Machine-learned estimates follow: all values approximate what the named method would give, and none is a calculation or measurement. Some random noise has been added.

At the ML-r²SCAN level, the interface segregation energy for an extra Mn atom between lattice sites at the V<sub>3</sub>Pt/Ge(110) interface (remark: an idealized interface) is about -2.15 eV.
The ML-r²SCAN value of the solute segregation energy (energy with the dopant at its preferred interface site less that with it in the semiconductor) for an extra F atom between lattice sites placed at the a-Al<sub>0.6</sub>Nd<sub>0.4</sub>O<sub>1.5</sub>-on-Si(100) interface (remark: an idealized interface; a learned potential made the glass) is about -1.8 eV.
For an interstitial Co atom at the boundary between Si(111) and a film of VRh<sub>3</sub> (relaxed from COD 1523066) (remark: an idealized interface), the ML-r²SCAN energy of segregation (dopant at the optimal interface site minus dopant in the semiconductor) is -2.2 eV.
What does ML-r²SCAN give for the bulk-to-interface transfer energy (dopant energy at the best interface site minus that in the semiconductor) of the Ti_i defect at the interface between Cr and SiGe(110) (remark: an idealized interface)? -2.3 eV.
Checked the ML-r²SCAN dopant segregation energy (positive if the dopant prefers the semiconductor interior to every interface site) for an extra Ru atom between lattice sites sitting between the a-Tb<sub>2</sub>O<sub>3</sub> film and the Si(100) surface (remark: an idealized interface; a learned potential made the glass) and got about -0.8 eV.
Within ML-r²SCAN, the interface segregation energy (referenced to the dopant inside the semiconductor, negative if the best interface site attracts it) for an interface between Hf<sub>5</sub>Si<sub>3</sub> (Mn5Si3 type) and Ge(110) containing one Sc atom in an interstitial position (remark: an idealized interface) comes to -2.9 eV.
In ML-r²SCAN, the energy of segregation (dopant at the optimal interface site minus dopant in the semiconductor) associated with NbB<sub>2</sub> on Si(110) with one B atom in place of a host Si atom at the interface (remark: an idealized interface) is -1.2 eV.
In the ML-r²SCAN description of the Co interstitial located at the Ge(111)/NbNi<sub>3</sub> (relaxed from COD 1522733) boundary (remark: an idealized interface), the segregation energy (best interface site versus semiconductor bulk, negative values favour pile-up) is -1.9 eV.
Based on ML-r²SCAN, the interface segregation energy for the W/Si(100) interface with the Pd interstitial (remark: an idealized interface) is estimated at -1.7 eV.
Next is an interface between Pt<sub>2</sub>Si and SiGe(100) containing a substitutional Be atom (remark: an idealized interface), where ML-r²SCAN puts the energy of segregation (dopant at the optimal interface site minus dopant in the semiconductor) at -0.9 eV.
According to ML-r²SCAN, the segregation energy (energy change on moving the dopant from inside the semiconductor to its most stable interface site) for an extra Na atom between lattice sites at the plane of contact between Au (fcc) and Ge(111) (remark: an idealized interface) equals -0.47 eV.
The entry for In on a host lattice site at the plane of contact between Na (bcc) and SiGe(110) (remark: an idealized interface) records the ML-r²SCAN interface segregation energy (referenced to the dopant inside the semiconductor, negative if the best interface site attracts it) as about -0.5 eV.
